Q: What does ML-r2SCANh give for O6RaTa2 (Pmma)?
A: The static dielectric constant is 64.7.